Predictions of a model fitted to DFT for real and hypothetical materials (not calculations):

ML-r2SCAN+U and HSE06 run on Sr2V4CrSn6O24 [I4/m] finished: ε_∞ = 4.57
ML-HSE06 run on GaVTe₃O₁₃ [P2/c] finished: ε_∞ = 4.28
ML-HSE06 run on BiSr₃P [Pnma] finished: ε_∞ = 7.88
ML-HSEsol run on CdSr₂O₂I₂ [C2/m] finished: ε_∞ = 3.95
ML-r2SCAN+U and HSE06 run on CsSrFeF6 [Imma] finished: ε_∞ = 2.18
ML-HSE06 run on SnCuAl₂NaTe₅S [C2/m] finished: ε_∞ = 7.45
ML-HSE06 run on Rb6NpO6 [R-3] finished: ε_∞ = 2.94
ML-r²SCAN run on TiRaO₃ [R3m] finished: electronic part of the relative permittivity at the r²SCAN level = 5.16
ML-r²SCAN run on AlGeSe3 [P-31m] finished: electronic part of the relative permittivity at the r²SCAN level = 7.45
ML-r²SCAN run on AlVO4 [P-3m1] finished: ε_∞ = 3.38
ML-HSE06 run on Hg₃Nb₃IO₁₃ [P2/m] finished: ε_∞ = 5.20
ML-r²SCAN run on Sr₆Mn₁₂O₄H₄S₁₅Br₂ [C2/m] finished: electronic part of the relative permittivity at the r²SCAN level = 5.37
ML-r²SCAN run on SnTiZr₂O₈ [I-4] finished: electronic part of the relative permittivity at the r²SCAN level = 5.20
ML-HSE06 run on C₁₀H₉NO₃S [P-1] finished: ε_∞ = 2.90
ML-r2SCAN and r2SCAN+rVV10 run on Y₃Li₃Se₄S₂ [Cc] finished: ε_∞ = 5.66
ML-HSE06 run on skutterudite IrSb₃ finished: ε_∞ = 17.5
ML-HSE06 run on Bi₆Pb₃Ca₃Te₁₆ [C2/m] finished: ε_∞ = 16.1
ML-r²SCAN run on AlZnNaS₃ [Cc] finished: ε_∞ = 4.20
ML-r2SCAN and r2SCAN+rVV10 run on TlSnI₃ [Pnma] finished: ε_∞ = 6.77
ML-r²SCAN run on BeHgTe₂ [Pna2₁] finished: electronic part of the relative permittivity at the r²SCAN level = 9.1
ML-r2SCAN+U and HSE06 run on Mn₂CaAsO₄ [C2] finished: ε_∞ = 4.67
ML-r2SCAN+U run on Ta₂YO₅N [P2₁] finished: ε_∞ = 5.41
ML-HSE06 run on CuNdO₃ [R-3c] finished: ε_∞ = 10.0
ML-HSE06 run on Ho₂SiO₄Se [Pbcm] finished: ε_∞ = 4.54